Machine-learning estimates, not calculations

According to ML-estimated HSE06, one C atom in place of a host O atom in the first coordination shell of one Be atom in place of a host Hf atom in monoclinic HfO2 has an energy released by the reaction Be_Hf(-2) + C_O(+2) → Be_Hf–C_O(0) of 3.34 eV.
According to surrogate HSE06, a Cd atom occupying a Zr site beside an Al atom occupying a Zr site in monoclinic ZrO2 (P21/c) has a fixed-charge binding energy for Al_Zr(0) + Cd_Zr(0) → Al_Zr–Cd_Zr(0) of 1.22 eV.
At the ML-HSE06 level, Sc on Ge's site next to a vacancy of O in rutile GeO2 (P42/mnm) shows a binding energy (positive if they attract) (Fermi level at mid-gap) of 1.13 eV.